Estimates for ideal, clean interfaces

crystal, theory, remark, ideal work of separation (W_sep) [J/m^2]
HgIn(01-12) [R-3m] grown on GeO2(110) [P42/mnm], ML-estimated r²SCAN+rVV10, this method failed a lab check: work of separation, 0.9